Estimates from a network trained on simulations for real and hypothetical materials (not calculations):

ML-r²SCAN predicts that V on AlN(0001) has an interface energy of 2.10 J/m². ML-r2SCAN with HSE06 band edges predicts that Cl on O's site in WO3 (P-1) (remark: further charges may be stable) has a (0/+) donor level above the valence band of 2.92 eV. ML-r²SCAN gives BaCu6Ga12 (R-3m) an estimated band gap Eg of 0.00 eV. ML-DD-RSH-CAM predicts that a Li substitutional on Zn (Li_Zn) in ZnPtF₆ (R3̄, rhombohedral) (remark: further charges may be stable) has a (−/0) acceptor level above the valence band of 2.25 eV.